Rough figures, taken from calculations and perturbed at random.

Method: approximate PBE0; property: binding energy (Sn$_{\mathrm{In}}^{1+}$ + V$_{\mathrm{Ga}}^{0}$ ⇌ (Sn$_{\mathrm{In}}$–V$_{\mathrm{Ga}}$)$^{1+}$, > 0 is attractive); structure: a Sn-for-In substitution next to a Ga vacancy in InGaZnO$_4$ (P2/m, #10, an ordered alloy) (remark: the host may rearrange around Sn_In–v_Ga(+1); the host may rearrange around v_Ga(0); v_Ga can rearrange into a lower defect); value: 0.20 eV.
The approximate PBE0 number for the binding energy (C$_{\mathrm{O}}^{0}$ + Ge$_{\mathrm{Si}}^{0}$ ⇌ (C$_{\mathrm{O}}$–Ge$_{\mathrm{Si}}$)$^{0}$, > 0 is attractive) of a C-for-O substitution next to a Ge-for-Si substitution in quartz (SiO$_2$) (P3$_2$21, #154) (remark: C_O–Ge_Si can rearrange into a lower defect) is 0.52 eV.
The entry for an Y-for-Hf substitution next to F at an interstitial site in monoclinic HfO$_2$ (P2$_1$/c, #14) (remark: the host may rearrange around Y_Hf–F_i(-1); Y_Hf–F_i can rearrange into a lower defect; the host may rearrange around F_i(0); F_i can rearrange into a lower defect) records the approximate DFT (r2SCAN) binding energy (Y$_{\mathrm{Hf}}^{1-}$ + F$_{\mathrm{i}}^{0}$ ⇌ (Y$_{\mathrm{Hf}}$–F$_{\mathrm{i}}$)$^{1-}$, > 0 is attractive) as about 0.58 eV.
For a La-for-Hf substitution next to a N-for-O substitution in monoclinic HfO$_2$ (P2$_1$/c, #14) (remark: the host may rearrange around La_Hf–N_O(+3)), we find the approximate PBE0 binding energy (La$_{\mathrm{Hf}}^{1-}$ + N$_{\mathrm{O}}^{4+}$ ⇌ (La$_{\mathrm{Hf}}$–N$_{\mathrm{O}}$)$^{3+}$, > 0 is attractive) to be 1.12 eV.
Entry for an Al-for-Si substitution next to an Al-for-Si substitution in α-quartz SiO$_2$ (P3$_2$21, #154): approximate PBE0 binding energy (Al$_{\mathrm{Si}}^{1-}$ + Al$_{\mathrm{Si}}^{1-}$ ⇌ (Al$_{\mathrm{Si}}$–Al$_{\mathrm{Si}}$)$^{2-}$, > 0 is attractive) = -0.97 eV.
Our approximate hybrid DFT (HSE06) estimate of the binding energy (Fermi level at the valence band maximum, > 0 is attractive) for Ga on the Zn site next to an O vacancy in InGaZnO$_4$ (P2/m, #10, an ordered alloy) is -1.07 eV.
The binding energy (Fermi level in the middle of the gap, > 0 is attractive) obtained with approximate hybrid DFT (HSE06) for a Si-for-Y substitution next to a Si-for-Y substitution in cubic Y$_2$O$_3$ is about 0.83 eV.
For Ca on Zr's site next to Ta on Zr's site in monoclinic ZrO2 (P21/c), the binding energy (Ca$_{\mathrm{Zr}}^{2-}$ + Ta$_{\mathrm{Zr}}^{0}$ ⇌ (Ca$_{\mathrm{Zr}}$–Ta$_{\mathrm{Zr}}$)$^{2-}$, > 0 is attractive) expected from approximate hybrid DFT (HSE06) is about 0.49 eV.
The binding energy (Al$_{\mathrm{Si}}^{1-}$ + Al$_{\mathrm{Si}}^{1-}$ ⇌ (Al$_{\mathrm{Si}}$–Al$_{\mathrm{Si}}$)$^{2-}$, > 0 is attractive) for an Al-for-Si substitution next to an Al-for-Si substitution in zinc-blende SiC, according to approximate hybrid DFT (HSE06), is -0.6 eV.
